| Formula | Symmetry | Theory | Result |
|---|---|---|---|
| Y2CuZn16 intermetallic | R3m, No. 160 | ML-r²SCAN | ε_2 at 1.5 eV excluding the intraband (Drude) term 23.6 |
| Au3Al intermetallic | Pmmn, No. 59 | ML-r²SCAN | square root of the mean-square Fermi velocity 11.7 ×10⁵ m/s |